Estimated by a model fitted to DFT

Compound & Space group & System & Theory & Remark & Result \\
\hline
wurtzite ZnO & P63mc & Mo on Zn's site next to interstitial O & estimated HSE06 & - & binding energy (positive if they attract) (Fermi level at the conduction band's bottom) 0.74 eV \\
c-Si & - & antimony–sodium defect pair (Sb$_{\mathrm{Si}}$–Na$_{\mathrm{i}}$) & estimated HSE06 & - & binding energy (positive if they attract) (Sb_Si(+1) + Na_i(+1) + 2 e⁻ → Sb_Si–Na_i(0)) -0.05 eV \\
Al2O3 & C2/m & As migration by the interstitial mechanism, θ-phase, charge +1 & surrogate r2SCAN & - & migration barrier 0.4 eV \\
4H-SiC & - & aluminum–tantalum defect pair (Al$_{\mathrm{C}}$–Ta$_{\mathrm{Si}}$) & ML-predicted HSE06 & shallow levels aren't counted & transition level above valence band (+1/0) 0.96 eV \\
monoclinic HfO2 & P21/c & interstitial Cu next to interstitial Li & estimated HSE06 & - & binding energy (positive if they attract) (Cu_i(-1) + Li_i(-1) → Cu_i–Li_i(-2)) 0.32 eV \\
α-quartz SiO2 & P3221 & Cu on Si's site next to a vacancy of O & estimated HSE06 & shallow levels aren't counted & transition level above valence band (+1/-1) 2.45 eV \\
C & Fd-3m & Ge on C's site next to interstitial O & ML-predicted HSE06 & - & binding energy (positive if they attract) (Ge_C(0) + O_i(-2) → Ge_C–O_i(-2)) 0.66 eV \\
C-type Y$_2$O$_3$ & - & tin–copper defect pair (Sn$_{\mathrm{Y}}$–Cu$_{\mathrm{i}}$) & ML-estimated HSE06 & - & binding energy (positive if they attract) (between neutral defects) 2.46 eV \\
zincblende GaSb & - & migration of the boron interstitial, q=-1 & ML-HSE06 & - & migration barrier 0.81 eV \\
rocksalt MgO & - & vacancy-assisted diffusion of substitutional chlorine on oxygen sites, q=+1 & ML-predicted HSE06 & - & migration barrier 4.67 eV \\
monoclinic ZrO$_2$ & - & migration of the tantalum interstitial, q=+4 & ML-r2SCAN & - & migration barrier 2.3 eV \\
wurtzite GaN & - & vacancy-assisted diffusion of substitutional niobium on gallium sites, q=-3 & estimated HSE06 & - & migration barrier 2.55 eV \\